Within ML-DFT (r2SCAN), Zn2Ru2Y [P4/nmm] is found to have a width of the energy range where the principal components of Re ε differ in sign of 0.000 eV.

Nb4Ta5Au [P4/mmm] was studied in ML-DFT (r2SCAN), where its width of the energy range where the principal components of Re ε differ in sign equals 0.000 eV.

Within ML-DFT (r2SCAN), CoAl3Mn3Lu [Cmcm] is found to have a width of the energy range where the principal components of Re ε differ in sign of 0.000 eV.

Cu13Co7Ga14Zn6Sr15 [P21] was studied in ML-DFT (r2SCAN), where its width of the energy range where the principal components of Re ε differ in sign equals 0.000 eV.

Within ML-DFT (r2SCAN), Cu3Ge6Pd2Rh6Au4 [C2/m] is found to have a width of the energy range where the principal components of Re ε differ in sign of 0.000 eV.

MnIr3Mg2 [R-3m] was studied in ML-DFT (r2SCAN), where its width of the energy range where the principal components of Re ε differ in sign equals 0.000 eV.

LaSiF [Cmcm] was studied in ML-DFT (r2SCAN), where its width of the energy range where the principal components of Re ε differ in sign equals 0.288 eV.

TaPtBaO6 [P312] was studied in ML-DFT (r2SCAN), where its width of the energy range where the principal components of Re ε differ in sign equals 0.011 eV.

Sn3Hf5C [P3212] was studied in ML-DFT (r2SCAN), where its width of the energy range where the principal components of Re ε differ in sign equals 0.000 eV.

Within ML-DFT (r2SCAN), Sc3Sn2Au3 [P63/mcm] is found to have a width of the energy range where the principal components of Re ε differ in sign of 0.000 eV.

Cu4Rh3P4 [Immm] was studied in ML-DFT (r2SCAN), where its width of the energy range where the principal components of Re ε differ in sign equals 0.000 eV.

GaInBa2 [R3m] was studied in ML-r²SCAN+rVV10, where its width of the energy range where the principal components of Re ε differ in sign equals 0.000 eV.

Within ML-DFT (r2SCAN), Hf6RuSi2 [P-62m] is found to have a width of the energy range where the principal components of Re ε differ in sign of 0.000 eV.

Ba6Ta3TeSe2 [C2/m] was studied in ML-r²SCAN+rVV10, where its width of the energy range where the principal components of Re ε differ in sign equals 0.001 eV.

Within ML-DFT (r2SCAN), Ga3Mg4PdBa2 [P-4m2] is found to have a width of the energy range where the principal components of Re ε differ in sign of 0.000 eV.

Within ML-DFT (r2SCAN), In4NiPdSr2 [Amm2] is found to have a width of the energy range where the principal components of Re ε differ in sign of 0.000 eV.

Au2Al2P [P63/mmc] was studied in ML-DFT (r2SCAN), where its width of the energy range where the principal components of Re ε differ in sign equals 0.003 eV.

HfInTe3 [I4mm] was studied in ML-r²SCAN+rVV10, where its width of the energy range where the principal components of Re ε differ in sign equals 0.237 eV.

Within ML-DFT (r2SCAN), Sr2Co2As [C2/c] is found to have a width of the energy range where the principal components of Re ε differ in sign of 0.000 eV.

Within ML-DFT (r2SCAN), Mg3Mn12Re [P4/mmm] is found to have a width of the energy range where the principal components of Re ε differ in sign of 0.000 eV.

Within ML-r²SCAN+rVV10, RhBa2S [R3m] is found to have a width of the energy range where the principal components of Re ε differ in sign of 0.077 eV.

Within ML-r²SCAN+rVV10, BaSrAl2Bi2 [Pmmm] is found to have a width of the energy range where the principal components of Re ε differ in sign of 0.000 eV.

Within ML-DFT (r2SCAN), FePtRuHf [I-4m2] is found to have a width of the energy range where the principal components of Re ε differ in sign of 0.000 eV.

ScMnNi [Imma] was studied in ML-DFT (r2SCAN), where its width of the energy range where the principal components of Re ε differ in sign equals 0.000 eV.